ML-r2SCAN with HSE06's shift predicts that amorphous Al40Hf36Ga24 oxide (remark: a learned potential made the glass; this method failed a lab check) has an estimated Tauc gap of 5.32 eV.

ML-DFT (r2SCAN) predicts that BaPd6In12 in P-4m2 has a plasma energy of 3.79 eV.

an ML model of a dielectric-dependent hybrid with spin–orbit coupling gives the β-Al<sub>0.5</sub>In<sub>0.25</sub>Ga<sub>1.25</sub>O<sub>3</sub>/β-AlIn<sub>0.25</sub>Ga<sub>0.75</sub>O<sub>3</sub> interface, coherently strained to (010)-oriented β-Ga<sub>2</sub>O<sub>3</sub> (remark: this method failed a lab check) a conduction band offset ΔE<sub>c</sub> (positive if lower in the first layer) of 0.40 eV.

ML-DFT (r2SCAN) predicts that LiMg<sub>2</sub>NaP<sub>2</sub> (110) in F-43m, no. 216 has a γ<sub>surf</sub> of 0.71 J m-2.

ML-DFT (r2SCAN) gives HoRh in Pm-3m a bulk elastic modulus of 126 GPa.

ML-r2SCAN+rVV10 with HSE06 band edges predicts that RuTe<sub>2</sub> (100) (Pa-3) on top of BN (0001) (P6<sub>3</sub>/mmc) has a valence band offset ΔE<sub>v</sub> (positive if lower in the substrate) of 1.23 eV.

ML-HSE06 on a learned potential's paths predicts that Mn migration by the vacancy mechanism in Na2MnSe3 in C2/m (charge: 2, path: the easiest) has a diffusion energy barrier of 1.15 eV.

ML-BEEF-vdW, on RPBE's structures gives Ir<sub>5</sub>Ta (131) in Cmmm, no. 65 a ΔE<sub>ads</sub> of H* (DFT, BEEF-vdW) of -0.51 eV.

ML-DFT-PBEsol gives Y2Ga2Si3PtO in Cmcm an electrical resistivity at 300 K of 36.1 μΩ cm.

ML-r2SCAN+rVV10 with HSE06 band edges gives the Ru (0001)–PtSe<sub>2</sub> monolayer interface (remark: this method failed a lab check) an E<sub>c</sub> − E<sub>F</sub> at the interface of 1.13 eV.

ML-DFT-PBEsol predicts that HfMo<sub>3</sub>Nb<sub>4</sub> (01-18) in R-3m, no. 166 has a work function Φ of 4.56 eV.

ML-r2SCAN with HSE06's shift gives Al<sub>23.5</sub>Si<sub>12.3</sub>Zr<sub>1.5</sub>O<sub>62.8</sub> glass (remark: a learned potential made the glass; this method failed a lab check) an estimated Tauc gap of 5.86 eV.

ML-DFT (r2SCAN) predicts that F<sub>5</sub>Ge<sub>2</sub>O in C2/m, no. 12 has a m<sub>h</sub>* of 2.63 m0.

ML-DFT (r2SCAN) gives Ni<sub>5</sub>Rh<sub>3</sub>Sn<sub>2</sub>Zr in R3m, no. 160 an estimated VBM–CBM gap of 0.00 eV.

ML-hybrid DFT (HSE06) predicts that the (101) surface of K4SnO4 in P-1 (from the bulk band edges) has an ionization energy of 4.38 eV.

ML-DFT (r2SCAN) predicts that Fe<sub>4</sub>GaLa<sub>2</sub>Sn<sub>3</sub> in R3m, no. 160 has a plasma energy of 1.97 eV.

ML-DFT (r2SCAN) predicts that amorphous Ta35Se42S23 (remark: a learned potential made the glass) has a DC dielectric constant of 16.2.

ML-DFT (r2SCAN) gives ZrNb2H in C2 a bulk elastic modulus of 140 GPa.

ML-r2SCAN+rVV10 predicts that AgHgInS<sub>8</sub>Zn<sub>5</sub> in Imm2, no. 44 (at a temperature of 300 K) has an isotopically pure lattice thermal conductivity of 2.20 W/m·K.

ML-DFT (r2SCAN) gives cobalt-niobium-zirconium-boron glass (53 at.% Co, 24 at.% Nb, 4 at.% Zr and 19 at.% B) (remark: a learned potential made the glass) a ΔE<sub>f</sub> of -0.08 eV/atom.

ML-DFT (r2SCAN) predicts that the (130) surface of La2Ti4O11 in C2/m has an ionization energy of 6.60 eV.

ML-HSEsol predicts that Sr2CdO2Cl2 in C2/m has an E<sub>f</sub> of -2.40 eV/atom.

ML-r2SCAN+rVV10 predicts that Zn4PNCl2 in I-42m has a m<sub>h</sub>* of 0.98 m0.

ML-r2SCAN with HSE06 band edges gives Ba<sub>Al</sub> in AlInO<sub>3</sub> in P6<sub>3</sub>/mmc, no. 194 (remark: further charges may be stable) a (0/-1) level relative to the valence band maximum of 1.52 eV.